ML estimates

Calculations on Sr3Ho4O9 [R32] with ML-r2SCAN meta-GGA yield a largest thin-film piezoelectric coefficient e31,f of 0.233 C m⁻².
With ML-r2SCAN meta-GGA, we obtain for ordered Hf0.5Ti0.5O2 [P1] a largest thin-film piezoelectric coefficient e31,f of 1.36 C m⁻².
With ML-r²SCAN+rVV10 and r²SCAN, we obtain for Rb6BeS4 [P63mc] a largest thin-film piezoelectric coefficient e31,f of 0.200 C m⁻².
With ML-r²SCAN+rVV10 and r²SCAN, we obtain for Sr2MgAsP [Cmc21] a largest thin-film piezoelectric coefficient e31,f of 0.50 C m⁻².
With ML-r2SCAN meta-GGA, we obtain for SrMg3Be3Zn3O10 [P1] a largest thin-film piezoelectric coefficient e31,f of 1.39 C m⁻².
Calculations on Ca4MgS5 [I4] with ML-r²SCAN+rVV10 and r²SCAN yield a largest thin-film piezoelectric coefficient e31,f of 0.124 C m⁻².
With ML-r²SCAN+U and HSE06, we obtain for Mg2CsWO6 [P1] a largest thin-film piezoelectric coefficient e31,f of 0.79 C m⁻².
With ML-r2SCAN meta-GGA, we obtain for ordered Na0.5Li0.5AlO2 [Cmm2] a largest thin-film piezoelectric coefficient e31,f of 0.74 C m⁻².
With ML-r²SCAN+rVV10 and r²SCAN, we obtain for Ca4SnSe5 [I4] a largest thin-film piezoelectric coefficient e31,f of 0.205 C m⁻².
Calculations on Mg3Mn4Ge3O12Se [P-43n] with ML-r²SCAN+U and HSE06 yield a largest thin-film piezoelectric coefficient e31,f of 0.273 C m⁻².
Calculations on La3KSnSe7 [P63] with ML-r²SCAN+rVV10 and r²SCAN yield a largest thin-film piezoelectric coefficient e31,f of 0.97 C m⁻².
Calculations on Ca3ZnSe4 [P-43m] with ML-r²SCAN+rVV10 and r²SCAN yield a largest thin-film piezoelectric coefficient e31,f of 0.42 C m⁻².